Surrogate-model predictions

orthorhombic niobium monoboride (111)/orthorhombic platinum monogermanide (011) | ML-r2SCAN+rVV10 | work of separation 3.04 J/m²
iron(110)/FeSi-structured cobalt monosilicide (110) stack | ML-r2SCAN+rVV10 (remark: this method has passed no lab check, and failed one on pairs that react) | work of separation 3.6 J/m²